Rough figures, taken from calculations and perturbed at random.

Here the E_c − E_F at the interface for a SrSi contact on ZnS(110) (remark: this method failed its lab check) is given by approximate r²SCAN with HSE06 band edges as 0.71 eV.
Method: approximate r2SCAN meta-GGA; property: metastable (+3/+2) defect level above the top of the valence band; structure: the Mg_Si-Si_C associate in 4H-SiC (P6_3mc); value: 0.49 eV.
The value we adopt for the approximate r2SCAN meta-GGA segregation energy from bulk Ge of GaAs on Ge(001) with Zn incorporated on Ge sites at the interface (1.55×10¹⁴ per cm²) is -0.6 eV.
This section concerns the Cl_O-Sc_Zr associate in baddeleyite (ZrO2), whose association energy for neutral defects (energy released on pairing) in approximate HSE06 hybrid DFT is about 4.64 eV.
The barrier to migration along the (0 0 1) plane for Al-vacancy-assisted migration of Al-site Si in wurtzite AlN (P6_3mc, q = -2), according to approximate HSE06 hybrid DFT, is 3.0 eV.
Applied to Be on Si's site next to Ti on Si's site in 4H-SiC (P63mc), approximate r2SCAN meta-GGA gives the (-1/-2) defect level above the top of the valence band as 1.0 eV.
System: N migration by the interstitial mechanism in Al2O3 (C2/m, θ-phase, charge -3); functional: approximate r2SCAN meta-GGA; upper limit of the migration energy for three-dimensional diffusion: about 3.4 eV.
According to approximate HSE06 + SOC, the valence band step from AlN to Al0.8125Ga0.1875N for Al0.8125Ga0.1875N/AlN on AlN(10−10) (remark: this method failed a lab check: barrier for holes) equals about 0.28 eV.
Next is Zn migration by the vacancy mechanism in Ir (Fm-3m, fcc, on Ir's site, paired with a vacancy of Ir), where approximate r2SCAN meta-GGA puts the E_b(sol–vac) (attraction positive) at -0.1 eV.
With exchange and correlation described by approximate r2SCAN meta-GGA, the unrelaxed W_sep for a-HfO2 covered by crystalline Cr, interfacial oxygen 2 nm⁻² (remark: a learned potential made the glass) is 3.24 J/m^2.
With exchange and correlation described by approximate r²SCAN+rVV10 with HSE06 band edges, the E_c − E_F at the interface for CoSi(100) (P2_13) on SrZn2As2(0001) (P-3m1) (remark: this method failed a lab check: a barrier's change between two metals on one substrate) is 0.97 eV.
Entry for N-vacancy-assisted migration of N-site F in orthorhombic Si2N2O (Cmc2_1, q = +3) (remark: r2SCAN's barrier changed by -0.31 eV from the smaller supercell to the larger, so it may not be converged in the cell's size; The guest and the vacancy have formal charges of one sign, so they may repel, and be kept together only by the definition; At the highest saddle the closed shell isn't the lowest electronic state): approximate r2SCAN meta-GGA (1 0 0) in-plane migration barrier (upper bound) = about 4.61 eV.
Method: approximate r2SCAN meta-GGA; property: interface segregation energy with respect to a bulk-like site in Si0.75Ge0.25; structure: an interfacial Mg_Ge or Mg_Si defect in the Si0.75Ge0.25/Si(001) heterostructure (0.84×10¹⁴ per cm²) (remark: the alloy is an ordered stand-in); value: about 0.10 eV.
